Estimates from a network trained on simulations for real and hypothetical materials (not calculations)

formula & symmetry & system & method & lattice thermal conductivity κ$_l$ in the absence of isotopic disorder [W m-1 K-1] \\
\hline
CdCuRb$_2$F$_6$ & Cmmm, orthorhombic & at a temperature of 300 K & ML-r2SCAN+U & 1.36 \\